Formula & Space group & Method & Remark & Result \\
\hline
Zr$_{40}$As$_{26}$Se$_{10}$S$_{24}$ glass & - & ML-r²SCAN with HSE06's shift & a learned potential made the glass; this method failed a lab check & predicted Tauc gap energy E$_{T}$ 2.20 eV \\
rhombohedral In$_{6}$Ni$_{8}$Ag & R$\bar{3}$ & ML-r²SCAN & - & ħω_p 4.23 eV \\
amorphous Hf45Si28Al27 oxide & - & ML-r²SCAN & a learned potential made the glass & ε$_{s}$ 10.9 \\
94.5SiO$_{2}$·5MgO·0.5Ta$_{2}$O$_{5}$ glass & - & ML-r²SCAN & a learned potential made the glass & predicted energy gap including band tails 4.85 eV \\